Output of a DFT surrogate for known or invented materials (not first-principles results).

glassy titanium tellurium oxide (Te/(Ti+Te) = 0.41) / ML-r2SCAN+rVV10 (remark: a learned potential made the glass) / ΔE_form: -2.38 eV atom⁻¹
amorphous Sb70Al22P8 oxide / ML-r2SCAN+rVV10 (remark: a learned potential made the glass) / ΔE_form: -1.84 eV atom⁻¹
glassy TaScHfSiOx (Ta:Sc:Hf:Si = 59:19:12:10) / ML-r2SCAN+rVV10 (remark: a learned potential made the glass) / ΔE_form: -3.23 eV atom⁻¹
glassy Si:H (51 at.% H, ρ = 1.881 g/cm³) / ML-r2SCAN+rVV10 (remark: a learned potential made the glass) / ΔE_form: 0.17 eV atom⁻¹